1. Y6C2Se2O (C2/m, No. 12): ML-r²SCAN interband ε2 (1 eV) 10.5
2. Ca2InSi2Ir (P-4m2, No. 115): ML-r²SCAN interband ε2 (1 eV) 16.7
3. WNi2Rh2 (C2/m, No. 12): ML-r²SCAN interband ε2 (1 eV) 54.6
4. Sc6InGa2Cu3Au6 (Cm): ML-r²SCAN interband ε2 (1 eV) 29.4
5. AlTaB4 (Immm, No. 71): ML-r²SCAN interband ε2 (1 eV) 27.1
6. Ag6TiNbTe8 (P-4m2, No. 115): ML-r²SCAN+rVV10 interband ε2 (1 eV) 1.33
7. ZrPdSb (I41md, No. 109): ML-r²SCAN+rVV10 interband ε2 (1 eV) 23.7
8. Ti2PN (Cmcm, No. 63): ML-r²SCAN interband ε2 (1 eV) 37.8
9. SrLaMgAl4Zn5Pd4 (P3m1, No. 156): ML-r²SCAN interband ε2 (1 eV) 33.7
10. Ta2RhPd6 (C2/m): ML-r²SCAN interband ε2 (1 eV) 41.9
11. In3Si2AgRh6 (Cmcm, No. 63): ML-r²SCAN interband ε2 (1 eV) 30.2
12. Ca2In3PdZn4 (P-4m2, No. 115): ML-r²SCAN interband ε2 (1 eV) 28.1
13. MgZnInGa16Sn2 (I4/m, No. 87): ML-r²SCAN interband ε2 (1 eV) 95
14. YHfTi8Ga2Co (R-3, No. 148): ML-r²SCAN interband ε2 (1 eV) 40.2
15. Ca2Pd5Au5 (Pmmm, No. 47): ML-r²SCAN interband ε2 (1 eV) 26.6
16. ScMnAl2Zn19Ge6 (C2/m, No. 12): ML-r²SCAN interband ε2 (1 eV) 61
17. VAgSi (P4/nmm): ML-r²SCAN interband ε2 (1 eV) 35.1
18. BaLa2In2 (P4/mbm, No. 127): ML-r²SCAN interband ε2 (1 eV) 31.1
19. Ag2AuSiS4 (I-42m, No. 121): ML-r²SCAN interband ε2 (1 eV) 5.13
20. Ti6TlSn (Pm-3, No. 200): ML-r²SCAN interband ε2 (1 eV) 37.3
21. Ho5S3 (Immm, No. 71): ML-r²SCAN interband ε2 (1 eV) 28.3
22. Ca2YNi9 (R-3m, No. 166): ML-r²SCAN interband ε2 (1 eV) 47.0
23. Ti7Zn3Mo3N7 (P-3m1, No. 164): ML-r²SCAN interband ε2 (1 eV) 44.0
24. Ba2AgIn2 (P-3m1, No. 164): ML-r²SCAN interband ε2 (1 eV) 24.0